- crystalline TaTiN2 on amorphous HfO2 with 7 O/nm² between them: ML-r2SCAN (remark: a learned potential made the glass) unrelaxed work of separation 4.7 J m-2
- MoRh2Ir in Ama2: ML-PBEsol G 168 GPa
- Rb3K2TlBr6 in C2/m, 300 K: ML-r2SCAN+rVV10 isotopically pure lattice thermal conductivity 0.6 W/m-K
- monolayer GeSe on Ag(111): ML-r2SCAN+rVV10 unrelaxed work of separation W_sep 0.9 J m-2
- KCuGeS3 in C2/c, neutral S vacancy (V_S), S-rich growth conditions: ML-r2SCAN E_f 1.4 eV
- Os impurity in Pt at T = 400 K: ML-r2SCAN intergranular segregation free energy 0.0 eV
- FeTe in Fm-3m, (111) surface: ML-r2SCAN+rVV10 vacuum work function 4.8 eV
- LiAlV4S8 in I-4: ML-r2SCAN+U estimated electronic band gap 0.6 eV
- amorphous B0.7Hf0.3O1N0.43 on GaN: ML-r2SCAN with hybrid band edges (remark: a learned potential made the glass; this method failed a lab check) E_c(B0.7Hf0.3O1N0.43) - E_c(GaN) 2.9 eV
- CaNi(102) surface in Pnma: ML-r2SCAN vacuum work function 2.8 eV
- P42/mnm TaO2(110) on Pm-3m KZnF3(110): ML-r2SCAN+rVV10 (remark: this method failed a lab check) interface separation energy 1.6 J m-2
- Cu5Ga in R32, (11-20) surface: ML-r2SCAN vacuum work function 4.6 eV